Properties predicted by machine learning for materials that may not exist:

1. BiSF in P21/c: ML-r2SCAN isochoric specific heat at 298 K 0.265 J/(g K)
2. hexagonal TeO in P63mc: ML-r2SCAN+U isochoric specific heat at 298 K 0.303 J/(g K)